Estimates, from a fitted model

Table. ML-estimated electrical resistivity [μΩ cm].
Al₉Co₄Sr₁₁ = 65
Ce₃Ni = 194
PrRu2Sn2 = 42.4
ScBi (scandium monobismuthide) = 27.8
NdSiPd₃ = 65
YFePO (P4/nmm) = 417
Sb₂Rh₂Ge = 75
CuSiSm₃ (No. 221) = 153
CuSiNi2 = 14.1
YCu₂Sn (No. 225) = 25.3
HfTiInC0.2N0.8 = 52
EuPd2Si = 66
TaSnMo₉AsP₃ = 132
TcP = 47.7
Ga₇Fe₂S₂ = 156
Dy₀.₇Lu₀.₃As = 67
Al₃Co = 98
Ca3N = 13.7
Ti4Fe3CuN3 = 126
YbMg = 24.9